Estimates, from a fitted model

For each compound: ML-estimated incompressibility [GPa]; ML-estimated highest phonon frequency [cm^-1]; ML-estimated enthalpy of formation [eV per atom]; ML-estimated atomic volume [Å³]
Tm0.8Er0.2C0.967 = 130, 866, -0.61, 15.5
MgSe₂O₅ = 52, 873, -1.51, 13.5
Pt₀.₉Ir₀.₁ = 280, 184, 0.05, 14.9
La₀.₁₉Nd₀.₈₁B₆ = 170, 1205, -0.50, 10.1
RbCaI3 = 14, 179, -1.82, 43
Y₁₁La₅O₂₄ = 140, 599, -3.87, 15.7
Cl₂HgSe₂O₆ = 21, 900, -0.64, 18.0
Na₂Cd₀.₀₁Mg₀.₉₉S₂O₁₂H₈ = 35, 3002, -1.60, 9.9